Surrogate-model predictions

1. rutile (TiO2), Cl_i interstitial beside Al on the Ti site: ML-predicted HSE06 (remark: shallow levels aren't counted) (0/-1) level measured from the valence band maximum 2.13 eV
2. monoclinic ZrO2, F interstitial beside an O vacancy: ML-HSE06 (remark: shallow levels aren't counted) thermodynamic charge transition level (+2/+1) from the valence band 0.55 eV
3. wurtzite GaN, Mg_Ga-C_i pair: ML-HSE06 (remark: shallow levels aren't counted) transition level above valence band (0/-1) 2.41 eV
4. 4H-SiC, complex of a substitutional Ga impurity at the Si site and a substitutional vanadium impurity at the Si site: ML-HSE06 (remark: shallow levels aren't counted) (-/2-) thermodynamic transition level above the valence band edge 2.56 eV
5. zinc-blende AlAs, As monovacancy adjacent to substitutional Ca on the Al site: estimated HSE06 (remark: shallow levels aren't counted) +2/0 ionization level above the VBM 0.6 eV
6. cubic CaF2, first-neighbour pair formed by the Cu-on-Ca substitution and P substituting for Ca: ML-HSE06 (remark: shallow levels aren't counted) transition level for -4/-5 relative to the VBM 9.09 eV
7. crystalline InGaZnO4, with Ga and Zn ordered in rows, 1NN complex of La at a site normally held by In with the Br_O substitutional defect: ML-predicted HSE06 (remark: shallow levels aren't counted) +2/+1 thermodynamic level (from VBM) 0.25 eV
8. monoclinic HfO2 (space group P21/c), sodium interstitial beside a silicon atom occupying a hafnium site: ML-HSE06 (remark: shallow levels aren't counted) ε(0/-1) − E_V 4.71 eV
9. β-Ga2O3 (space group C2/m), P on Ga's site next to Sc on Ga's site: ML-predicted HSE06 (remark: shallow levels aren't counted) position of the +2/0 level above the VBM 3.65 eV
10. zinc-blende ZnSe, Cu_Zn-In_Zn pair: ML-HSE06 (remark: shallow levels aren't counted) location of ε(+1/0) above the valence band edge 0.24 eV
11. silicon, Zn on Si's site next to interstitial Mn: estimated HSE06 (remark: shallow levels aren't counted) thermodynamic charge transition level (0/-1) from the valence band 1.13 eV
12. θ-Al2O3, single Ta atom replacing Al in the first coordination shell of Hf at a site normally held by Al: ML-HSE06 (remark: shallow levels aren't counted) E(-1/-2) − E_VBM 6.53 eV
13. rutile SnO2, Li_Sn-Mg_Sn complex: ML-estimated HSE06 (remark: shallow levels aren't counted) +1/0 level relative to the VBM 0.56 eV
14. bixbyite In2O3, Li on In's site next to Mo on In's site: ML-estimated HSE06 (remark: shallow levels aren't counted) thermodynamic charge transition level (+1/0) from the valence band 2.42 eV
15. Hf0.5Zr0.5O2 in hafnia's polar orthorhombic form, with Hf and Zr in alternate (001) planes, B_Hf-Sc_Hf pair: estimated HSE06 (remark: shallow levels aren't counted) -3/-4 level, VBM-referenced 5.37 eV
16. wurtzite AlN, single Sn atom replacing Al with a single Li atom replacing Al as its nearest neighbour: ML-estimated HSE06 (remark: shallow levels aren't counted) thermodynamic +1/0 level above the valence band 0.67 eV
17. rutile GeO2, complex of a Zr_Ge substitution and a C interstitial: surrogate HSE06 (remark: shallow levels aren't counted) +1/0 thermodynamic level (from VBM) 2.87 eV
18. rhombohedral perovskite LaAlO3, nearest-neighbour pair of Sr substituting for Al and the H interstitial: ML-predicted HSE06 (remark: shallow levels aren't counted) ε(0/-2) − E_V 4.42 eV
19. bulk hexagonal BN, 1NN complex of a single Br atom replacing N with the Si-on-N substitution: ML-predicted HSE06 (remark: shallow levels aren't counted) ε(+2/+1) referenced to the valence band edge 1 eV
20. hafnon, HfSiO4, first-neighbour pair formed by the B-on-Si substitution and Cd on the Hf sublattice: ML-estimated HSE06 (remark: shallow levels aren't counted) transition level for +1/0 relative to the VBM 0.44 eV
21. hexagonal La2O3 (space group P-3m1), nearest-neighbor pair of an oxygen interstitial and a sulfur atom occupying an oxygen site: ML-HSE06 (remark: shallow levels aren't counted) E(+4/+2) − E_VBM 1.76 eV
22. 3C-GaP, complex of an Ag atom occupying a Ga site and Sb on the Ga site: ML-estimated HSE06 (remark: shallow levels aren't counted) (+1/0) level measured from the valence band maximum 0.28 eV
23. α-quartz SiO2, C_Si-Li_Si pair: surrogate HSE06 (remark: shallow levels aren't counted) ε(+2/+1) − E_V 0.53 eV
24. wurtzite ZnO, single Fe atom replacing Zn adjacent to Fe at an interstitial site: surrogate HSE06 (remark: shallow levels aren't counted) +3/+2 level, VBM-referenced 0.45 eV